Estimated by a model fitted to DFT

Cmcm TiSi2(010) on I-43d Bi4Si3O12(100) by ML-estimated r2SCAN+rVV10 (remark: this method failed a lab check: work of separation) => work of separation 1.71 J/m²
Mo(110) on RuO2(110) (rutile structure) by ML-estimated r2SCAN+rVV10 (remark: this method has passed no lab check, and failed one on pairs that react) => work of separation 4 J/m²
orthorhombic ScAlN₂ (110) [wurtzite (10-10)] on a monoclinic ZnV₂O₆ (001) substrate by ML-estimated r2SCAN+rVV10 => work of separation 1.7 J/m²
film of V (110) on ZnO (101̄0) by ML-estimated r2SCAN+rVV10 (remark: this method failed a lab check: a work of adhesion's change between two substrates) => work of separation 2.7 J/m²
C49 ZrSi₂ (021) on an orthorhombic Gd₃GaO₆ (110) substrate by ML-estimated r2SCAN+rVV10 (remark: this method failed a lab check: work of separation) => work of separation 0.97 J/m²
monoclinic Ni₅Ge₃ (100) on a rock-salt HoAs (100) substrate by ML-estimated r2SCAN+rVV10 => work of separation 2 J/m²
P21/m HfTe3(001) on F-43m GaAs(100) by ML-estimated r2SCAN+rVV10 (remark: this method failed a lab check: work of separation) => work of separation 0.46 J/m²
monoclinic Ni₅Ge₃ (100) on a tetragonal CdZnTe₂ (100) [zincblende (110)] substrate by ML-estimated r2SCAN+rVV10 (remark: this method failed a lab check: work of separation) => work of separation 1.31 J/m²
FeB-type ZrGe (110) on a tetragonal InGaP₂ (112) [zincblende (110)] substrate by ML-estimated r2SCAN+rVV10 (remark: this method failed a lab check: work of separation) => work of separation 1.69 J/m²
cubic BeSe (111)A on a hexagonal BN (0001) substrate by ML-estimated r2SCAN+rVV10 => work of separation 0.36 J/m²
cubic ScN (100) on a SiO₂ (001) [P4₁2₁2] substrate by ML-estimated r2SCAN+rVV10 => work of separation 1.9 J/m²
413 MAX phase AlTi₄N₃ (0001) on an orthorhombic PtSi (011) substrate by ML-estimated r2SCAN+rVV10 => work of separation 4.09 J/m²